{"formula": "CaInBi", "sg": "Cmcm", "xc": "ML-r²SCAN+rVV10", "colour CIELAB (L*)": 76}
{"formula": "In2Pt9Y", "sg": "No. 164", "xc": "ML-r2SCAN", "colour CIELAB (L*)": 83}
{"formula": "MgPd2Ti", "sg": "No. 225", "xc": "ML-r2SCAN", "colour CIELAB (L*)": 74}
{"formula": "GeIrSnSr", "sg": "No. 36", "xc": "ML-r2SCAN", "colour CIELAB (L*)": 72}
{"formula": "Hf2NbSi4", "sg": "I4/mmm", "xc": "ML-r2SCAN", "colour CIELAB (L*)": 77}
{"formula": "Co8Ga7Sc17", "sg": "No. 225", "xc": "ML-r2SCAN", "colour CIELAB (L*)": 77}
{"formula": "CuFePt6", "sg": "No. 123", "xc": "ML-r2SCAN", "colour CIELAB (L*)": 87}
{"formula": "Cu9Sb2Sn", "sg": "No. 123", "xc": "ML-r2SCAN", "colour CIELAB (L*)": 80}